These calculated values have been blurred a little, so none is exact

Crystal & Space group & System & Method & Binding energy of the complex for Fermi energy at mid-gap (> 0 is attractive) [eV] \\
\hline
HfO2 & Pca21 & La on Hf's site next to Sr on Hf's site & approximate DFT-HSE06 & -0.14 \\